Surrogate-model predictions

* CuAu-I ordered InGaAs2, complex of substitutional Te on the As sublattice and a H_i interstitial, an ordered alloy: surrogate HSE06 (remark: shallow levels aren't counted) transition level above valence band (+2/0) 0.54 eV
* θ-Al2O3, single Ni interstitial directly beside a single Al interstitial: ML-HSE06 (remark: shallow levels aren't counted) ε(+2/+1) above the valence band maximum 4.5 eV
* silicon, single Cl interstitial directly beside substitutional Pt on the Si site: ML-HSE06 (remark: shallow levels aren't counted) transition level for 0/-1 relative to the VBM 0.93 eV
* monoclinic HfO2, Mg on Hf's site next to interstitial Co: ML-estimated HSE06 (remark: shallow levels aren't counted) transition level above valence band (-2/-3) 5.55 eV